These notes report only estimates from a machine-learned model of what the named methods would give, not calculations or measurements. Some random noise has been added.

Question: For a pair of adjacent defects in SiGe, ordered as zinc blende (the real alloy is random) comprising Sb on the Ge sublattice and one Al atom in place of a host Si atom (remark: all defects neutral), what is the binding energy in estimated HSE06? Answer: 1.4 eV.
If you need the pair binding strength (energy by which the neutral pair lies below its separate neutral constituents) for Ca occupying one Si site and In occupying one Si site in adjacent positions in the Si3N4 (P63/m) lattice, estimated HSE06 gives -0.03 eV.
Based on estimated r2SCAN, the relaxed film-substrate work of separation for the Ru(0001)/OsO2(110) (rutile structure) boundary decorated with O at 0.20 monolayer coverage (remark: not checked against measurements) is estimated at 1.39 J/m².
According to estimated r2SCAN+rVV10, the work of separation (relaxed, with the impurity staying on whichever surface gives the lower energy) for a film of Pt(001) on Hf-ended orthorhombic perovskite-type SrHfO3(010) with O at a dose of 1.1e15 cm^-2 at the interface (remark: this method failed a lab check: a work of adhesion's change between two substrates) equals about 1.1 J/m².
Result for a complex of one vacancy and four P on adjoining lattice sites in silicon after capturing interstitial Al (remark: all defects neutral), estimated HSE06 level, incremental interstitial binding energy: 4.4 eV.
Density functional theory with estimated HSE06 puts the neutral complex binding energy for an interstitial Zr atom and interstitial Fe on neighbouring sites in Ge at 2.11 eV.
Applied to the V_Hf defect and substitutional Cr on the Zr site side by side in Hf0.5Zr0.5O2 in hafnia's polar orthorhombic form, with Hf and Zr in alternate (001) planes (remark: all defects neutral), estimated HSE06 gives the defect-defect binding energy as about 2.32 eV.
The table lists the estimated r2SCAN+rVV10 separation energy per unit area (after relaxation, impurity kept on the side that minimizes the energy) for Ta(110) deposited over 2.8 P atoms per square nanometre on bixbyite-type In2O3(110) (remark: this method failed a lab check: a work of adhesion's change between two substrates) as 2.38 J/m2.
Modelling a pair of adjacent defects in Si (Fd-3m) comprising Fe at a site normally held by Si and Fe on a host lattice site with estimated HSE06, one finds that the neutral-pair binding energy (positive when the pair is more stable than its separate neutral parts) is 1.32 eV.
The predicted pair binding strength (energy by which the neutral pair lies below its separate neutral constituents) for germanium with Cu on the Ge sublattice sitting right next to Cl on the Ge sublattice, using estimated HSE06, is about 1.8 eV.
